Estimated by a model fitted to DFT

{"formula": "film of Hf2Te(001) on LaRhO3(100)", "xc": "surrogate r2SCAN+rVV10", "remark": "this method failed a lab check: work of separation", "work of separation [J/m^2]": 2.17}